Surrogate-model predictions

When interstitial niobium (Nb_i) diffusion in zinc-blende ZnSe (No. 216) (neutral charge state) is calculated with ML-predicted HSE06, the migration barrier is 1.25 eV.
We ran ML-estimated r2SCAN on F migration by the vacancy mechanism in TaC (Fm-3m) (rock-salt, on Ta's site, paired with a vacancy of Ta) and found that its migration barrier is 4.66 eV.
When interstitial arsenic (As_i) diffusion in orthorhombic YF3 (No. 62) (1- charge state) is calculated with estimated r2SCAN, the migration barrier is 0.71 eV.
We ran ML-r2SCAN on Co migration by the vacancy mechanism in Si (Fd-3m) (diamond-cubic, on Si's site, paired with a vacancy of Si, charge -1) and found that its migration barrier is 1.35 eV.
When Ru migration by the interstitial mechanism in SiGe (F-43m) (ordered zinc-blende, charge +1) is calculated with estimated r2SCAN, the migration barrier is 0.82 eV.
When interstitial lutetium (Lu_i) diffusion in θ-Al2O3 (No. 12) (3+ charge state) is calculated with surrogate HSE06, the migration barrier is 1.58 eV.
We ran ML-estimated r2SCAN on interstitial silver (Ag_i) diffusion in tetragonal ZrO2 (No. 137) (2+ charge state) and found that its migration barrier is 1.95 eV.
We ran surrogate r2SCAN on vacancy-assisted diffusion of substitutional tungsten on zinc sites in zinc-blende ZnTe (No. 216) (1- charge state) and found that its migration barrier is 1.65 eV.
When interstitial selenium (Se_i) diffusion in rhombohedral YOF (No. 166) (neutral charge state) is calculated with ML-predicted r2SCAN, the migration barrier is 1.28 eV.
We ran surrogate r2SCAN on Mo migration by the interstitial mechanism in Y3Al5O12 (Ia-3d) (garnet, charge 0) and found that its migration barrier is 1.04 eV.
We ran ML-estimated r2SCAN on interstitial carbon (C_i) diffusion in orthorhombic Si2N2O (No. 36) (2+ charge state) and found that its migration barrier is 1.35 eV.
We ran ML-estimated HSE06 on interstitial vanadium diffusion in rutile TiO2 (No. 136) (3+ charge state) and found that its migration barrier is 1.03 eV.